{"formula": "K₂AsSb₂", "sg": "Fddd, no. 70", "xc": "ML-hybrid DFT (HSE06)", "predicted bandgap [eV]": 0.45}